Compound  Symmetry  Functional  Width of hyperbolic range [eV]
LaO₂Zn  P4/nmm  ML-r2SCAN  1.174
LaMn2Rh2  I4/mmm  ML-r2SCAN  0.000
Ni₄SiZn  I4mm  ML-r2SCAN  0.000
Mg₂NiTiY₇  Imm2  ML-r2SCAN  0.000
Ag₁₆Au₄GaIn  C2/m  ML-r2SCAN  0.000
Co₂Ta  I4/mmm  ML-r2SCAN  0.000
As₄La₂PtRh₃  P-4m2  ML-r2SCAN  0.000
Cu₂Mg₂Pd₃  C2/m  ML-r2SCAN  0.000
Y18Sc2Mn5Pd10  R-3m  ML-r2SCAN  0.000
Cu₅Pd₄  I4/mmm  ML-r2SCAN  0.000
Al₃Pt₂Te₁₂V  P4/mbm  ML-r2SCAN  0.000
Al₄₀Ga₁₀Hf₂Zr₃  Amm2  ML-r2SCAN  0.000
Ti2VRh3  P4/mmm  ML-r2SCAN  0.000
Ba3Ni4Sn2  P-3m1  ML-r2SCAN  0.117
AuO₂Pd  P2/m  ML-r2SCAN  0.000
AgCoFeSr₂  C2/m  ML-r2SCAN  0.000